Machine-learning estimates for materials that may not exist (not first-principles results):

Within ML-r2SCAN+rVV10 with HSE06 band edges, Pm-3n V3Ge(100) on R-3m CaCN2(01-12) (remark: this method failed a lab check) is found to have an electron barrier of 1.9 eV.

Within ML-r2SCAN+rVV10 with HSE06 band edges, an Im-3m Ir3Ge7(100)/Fm-3m Xe(111) stack (remark: this method failed a lab check) is found to have an electron barrier of 3.4 eV.

a P4/mmm TiAl(001)/I41/a BaWO4(001) stack was studied in ML-r2SCAN+rVV10 with HSE06 band edges (remark: this method failed a lab check), where its electron barrier equals 1.1 eV.

a Fm-3m Cu(100)/I-42d AgGaS2(101) stack was studied in ML-r2SCAN+rVV10 with HSE06 band edges (remark: this method failed a lab check), where its electron barrier equals 0.9 eV.